Estimates for ideal, clean interfaces

According to ML-r²SCAN+rVV10, a P2_1/m PbTi3O7 (001)/C222_1 Y3TaO7 (110) stack has an interfacial work of separation of 2.09 J/m^2.
According to ML-r²SCAN+rVV10, a P-31m BaSb2O6 (11-20)/Amm2 BaTiO3 (100) stack has an interfacial work of separation of 1.14 J/m^2.
At the ML-r²SCAN+rVV10 level, a P6_3/mmc Zr (0001)/Pm-3m PrMg (110) stack shows an interfacial work of separation of 2.29 J/m^2.
According to ML-r²SCAN+rVV10, Fm-3m LaH2(111) on I-4 ZnGa2S4(100) (remark: this method failed a lab check: work of separation) has an interfacial work of separation of 1.36 J/m^2.
At the ML-r²SCAN+rVV10 level, a Cmcm YGe3 (010)/Fm-3m Na2O (111) stack (remark: this method failed a lab check: work of separation) shows an interfacial work of separation of 0.67 J/m^2.
According to ML-r²SCAN+rVV10, P-3m1 SiTe2(0001) on R-3m Sb(0001) has an interfacial work of separation of 0.29 J/m^2.
At the ML-r²SCAN+rVV10 level, a R-3 YI3 (0001)/R-3c Fe2O3 (0001) stack shows an interfacial work of separation of 0.31 J/m^2.
According to ML-r²SCAN+rVV10, a Fm-3m Ag (100)/I4/mcm Ba3TiS5 (001) stack (remark: this method failed a lab check: work of separation) has an interfacial work of separation of 0.86 J/m^2.
At the ML-r²SCAN+rVV10 level, a P6_3/mmc Ti2GaN (0001)/Pm-3m Sr3BiN (110) stack (remark: this method failed a lab check: work of separation) shows an interfacial work of separation of 1.17 J/m^2.
According to ML-r²SCAN+rVV10, a P6_3/mmc AuSn (10-11)/P4/mmm BaNb7O9 (001) stack has an interfacial work of separation of 1.04 J/m^2.
At the ML-r²SCAN+rVV10 level, a R-3m Ti5Al2C3 (0001)/P-4m2 Si3Ge (112) [diamond structure (110)] stack (remark: this method failed a lab check: work of separation) shows an interfacial work of separation of 3.85 J/m^2.
According to ML-r²SCAN+rVV10, I-42d MgGeAs2(110) on I-42d CuInSe2(110) has an interfacial work of separation of 1.26 J/m^2.
At the ML-r²SCAN+rVV10 level, R-3m RbErS2(10-11) on Fd-3m Ge(100) shows an interfacial work of separation of 0.77 J/m^2.
At the ML-r²SCAN+rVV10 level, a R-3m LaCuO2 (01-12)/F-43m TiPtGe (110) stack shows an interfacial work of separation of 1.67 J/m^2.
According to ML-r²SCAN+rVV10, a P6_3/mmc Ti2GaN (0001)/Fm-3m BaSe (100) stack (remark: this method failed a lab check: work of separation) has an interfacial work of separation of 1.41 J/m^2.
At the ML-r²SCAN+rVV10 level, a P2_1/m MoTe2 (001)/Fd-3m LaRh2 (111) stack shows an interfacial work of separation of 1.53 J/m^2.
According to ML-r²SCAN+rVV10, a P6_3/mmc InGaO3 (11-20)/Fm-3m LiI (100) stack has an interfacial work of separation of 1.13 J/m^2.
According to ML-r²SCAN+rVV10, K (110)/LaGaO3 (120) (remark: this method failed a lab check: a work of adhesion's change between two substrates) has an interfacial work of separation of 0.76 J/m^2.
At the ML-r²SCAN+rVV10 level, a Pm-3m SmRh (111)/Pm-3m RuAl (100) stack shows an interfacial work of separation of 4.52 J/m^2.
According to ML-r²SCAN+rVV10, I4/mcm Ta2B(001) on Pm-3m CsCl(100) (remark: this method failed a lab check: work of separation) has an interfacial work of separation of 0.88 J/m^2.
According to ML-r²SCAN+rVV10, Pt (111)/ZrC (110) (remark: this method has passed no lab check, and failed one on pairs that react) has an interfacial work of separation of 4.92 J/m^2.
According to ML-r²SCAN+rVV10, P21/m ZrSe3(001) on Fm-3m ScN(100) has an interfacial work of separation of 0.6 J/m^2.
According to ML-r²SCAN+rVV10, a R-3m PdCoO2 (01-15)/P4/mmm CuAu (001) stack has an interfacial work of separation of 3.02 J/m^2.
At the ML-r²SCAN+rVV10 level, a P6/mmm NbAu2 (10-10)/Pa-3 PdSb2 (110) stack shows an interfacial work of separation of 3.16 J/m^2.
At the ML-r²SCAN+rVV10 level, a Pnnm CaCl2 (100)/Pnma SrH2 (011) stack shows an interfacial work of separation of 0.78 J/m^2.
At the ML-r²SCAN+rVV10 level, Pt3Sn(111) on Mo-ended SrMoO3(001) (cubic perovskite structure) (remark: this method has passed no lab check, and failed one on pairs that react) shows an interfacial work of separation of 1.86 J/m^2.
According to ML-r²SCAN+rVV10, Fd-3m HfMo2(100) on I-4m2 KGa3(112) (remark: this method failed a lab check: work of separation) has an interfacial work of separation of 2.81 J/m^2.
According to ML-r²SCAN+rVV10, an I4/mmm SrGa4 (112)/I4_1/amd ThCl4 (001) stack (remark: this method failed a lab check: work of separation) has an interfacial work of separation of 0.58 J/m^2.
According to ML-r²SCAN+rVV10, a Fm-3m CaF2 (110)/Amm2 BaTiO3 (100) stack has an interfacial work of separation of 1.13 J/m^2.
According to ML-r²SCAN+rVV10, a Fm-3m YB12 (110)/Fm-3m Mg2Ge (110) stack (remark: this method failed a lab check: work of separation) has an interfacial work of separation of 2.08 J/m^2.
At the ML-r²SCAN+rVV10 level, a P6_3mc MoN (11-20)/R-3m B6O (01-12) stack (remark: this method failed a lab check: work of separation) shows an interfacial work of separation of 3.91 J/m^2.
At the ML-r²SCAN+rVV10 level, an Ibam V6Si5 (010)/I4/mmm VNi3 (001) stack shows an interfacial work of separation of 5.06 J/m^2.